Surrogate-model predictions

| compound | symmetry | case | method | result |
|---|---|---|---|---|
| CuAu-I ordered InGaAs2 | - | Ca on In's site next to Re on Ga's site, an ordered alloy | ML-HSE06 | binding energy (positive if they attract) (between neutral defects) 0.76 eV |
| wurtzite GaN | - | Cu_Ga-P_N complex | ML-estimated HSE06 | binding energy (positive if they attract) (Fermi level at mid-gap) 0.8 eV |
| 4H-SiC | - | nearest-neighbor pair of a Si vacancy and a P_C substitution | surrogate HSE06 | binding energy when E_F lies at mid-gap 2.44 eV |
| HfO2 | Pca21 | single Ca atom replacing Hf and Fe occupying one Hf site side by side | ML-HSE06 | pair binding energy (Ca_Hf(-2) + Fe_Hf(-1) → Ca_Hf–Fe_Hf(-3)) -0.17 eV |
| bixbyite In2O3 | - | Cr_i interstitial next to a F_i interstitial | ML-HSE06 | binding energy (positive if they attract) (Cr_i(+1) + F_i(-1) → Cr_i–F_i(0)) 0.69 eV |
| α-Al2O3 | R-3c | interstitial Fe next to interstitial Fe | ML-HSE06 | association energy for Fe_i(0) + Fe_i(0) + e⁻ → Fe_i–Fe_i(-1) 0.71 eV |
| α-quartz SiO2 | P3221 | vacant silicon site next to a chromium atom at an interstitial site | ML-estimated HSE06 | binding energy (positive if they attract) (v_Si(-2) + Cr_i(0) → v_Si–Cr_i(-2)) 6.3 eV |
| cubic diamond (C) | - | substitutional vanadium next to a chlorine interstitial defect | estimated HSE06 | pairing energy (vanadium_C (q = 0) + Clᵢ (q = 0) ⇌ (vanadium_C-Clᵢ) (q = 0), energy cost of separating the pair) 2.38 eV |